ML-GGA-PBEsol gives Li8BiPtPb4 (space group Pmmm) a resistivity at 300 K of 22.9 μΩ cm.
ML-r2SCAN with HSE06 band edges gives Ag on Mg's site in Mg2HgZnS4 (space group I-42m) (in the growth that favours it most) (remark: further charges may be stable) a formation energy with Fermi level in mid gap of 0.57 eV.
ML-r²SCAN gives amorphous Pt-Mo-Ta (44 at.% Mo and 7 at.% Ta, balance Pt) (remark: a learned potential made the glass) a density of 14.45 g/cm³.
ML-HSE06 with spin–orbit coupling gives GaAs0.625P0.375/In0.75Al0.25P on GaAs(001) (remark: this method failed a lab check) an electron barrier from the first layer into the second of 0.00 eV.
ML-r2SCAN+rVV10 gives cubic TiN (100) deposited on cubic BaO (100) (remark: this method failed a lab check) a work of separation of 0.77 J/m².
ML-r2SCAN+rVV10 predicts that a NiAl (110)/rutile-structured GeO2 (101) stack (remark: this method failed a lab check) has a work of separation of 1.93 J/m².
ML-r²SCAN gives the (101) surface plane of YHf2N3 (space group Pnma, no. 62) a work function of 1.80 eV.
ML-r²SCAN predicts that Mg3Y2Sb4 (space group P-3, no. 147) has an estimated band gap of 0.33 eV.
ML-r²SCAN predicts that a neutral vacant O site (Va(O)) in Sc2O3 (space group Pbcn, no. 60) (O-rich regime) has a formation energy of 6.88 eV.
ML-r2SCAN+rVV10 with HSE06 band edges predicts that an Ir (001)/Sr-ended SrHfO3 (101) stack has an electron barrier of 2.65 eV.
ML-r²SCAN predicts that Mn4SiAl3 (space group P63mc, no. 186) has a plasma frequency of 2.49 eV.
ML-r²SCAN gives V2FeIr (space group P4/nmm, no. 129) a bulk modulus of 203 GPa.